Approximate values from a learned model for possibly hypothetical materials

[ML-r2SCAN] FeIrMn2N in Pmm2, No. 25: shear modulus = 87 GPa
[ML-PBEsol] Al2Zn2Zr3 in Cmmm, No. 65: shear modulus = 68 GPa
[ML-r2SCAN] Al3C14Cs2SiTe3 in P3m1, No. 156: shear modulus = 38.8 GPa
[ML-r²SCAN+rVV10] InSbTe3 in Pnma, No. 62: shear modulus = 11.2 GPa
[ML-r2SCAN] Ni2Pd in P-3m1, No. 164: shear modulus = 79 GPa
[ML-r2SCAN] Zn3CuNi2 in Pmn21: shear modulus = 52 GPa
[ML-r2SCAN] CuAu5Bi in P4/mmm: shear modulus = 17.3 GPa
[ML-r2SCAN] Al2O6Sr3 in Cc, No. 9: shear modulus = 43.2 GPa
[ML-r2SCAN] AsO7Pr3 in P63, No. 173: shear modulus = 59 GPa
[ML-PBEsol] Mg3CdIn3CuN4 in Cm: shear modulus = 36.0 GPa
[ML-r2SCAN] Au2PtSc3Si2Zn in Imm2, No. 44: shear modulus = 58 GPa
[ML-PBEsol] Pu5S6 in C2/m, No. 12: shear modulus = 39.2 GPa
[ML-r2SCAN] AsLiS4Zn2 in Pmc21, No. 26: shear modulus = 22.0 GPa
[ML-r²SCAN+rVV10] ClS3Se2TaW2 in Pm, No. 6: shear modulus = 33.8 GPa
[ML-r²SCAN+rVV10] AsKP2S6 in P21, No. 4: shear modulus = 8.7 GPa
[ML-r2SCAN] Sc5PSe4 in I4/m: shear modulus = 51 GPa
[ML-r2SCAN] MgNb2Se in P4/nmm, No. 129: shear modulus = 25.0 GPa
[ML-r²SCAN+rVV10] C5MgTa3Y3 in Cm, No. 8: shear modulus = 84 GPa
[ML-r2SCAN] Al2As4CdSi in I-42m, No. 121: shear modulus = 39.8 GPa
[ML-r2SCAN] AgBiO2 in P-4m2, No. 115: shear modulus = 10.3 GPa
[ML-r2SCAN] HNdO5S in P21/c, No. 14: shear modulus = 37.8 GPa
[ML-r2SCAN] B12InLa in Fm-3m, No. 225: shear modulus = 106 GPa
[ML-r²SCAN+D4] Ba4Te2I3 in P-3m1: shear modulus = 7.6 GPa
[ML-r2SCAN] CrCuGa3Rh15 in P1, No. 1: shear modulus = 105 GPa
[ML-r2SCAN] As3P3SSc8 in R-3m, No. 166: shear modulus = 60 GPa
[ML-r2SCAN] Ag4Au3Ni7Rh3Y5 in R3m, No. 160: shear modulus = 47.7 GPa
[ML-r2SCAN] H2NbPtZr in P-42m, No. 111: shear modulus = 63 GPa
[ML-r2SCAN] InZnZr in Cmmm, No. 65: shear modulus = 60 GPa
[ML-PBEsol] N2WZr2 in I4/mmm, No. 139: shear modulus = 157 GPa
[ML-r2SCAN] AgInSc3Sr2Zn2 in Amm2, No. 38: shear modulus = 22.1 GPa
[ML-r2SCAN] Cd3Zr5 in P4/mmm, No. 123: shear modulus = 36.0 GPa
[ML-r2SCAN] Nb2RhZn in Pmmm, No. 47: shear modulus = 69 GPa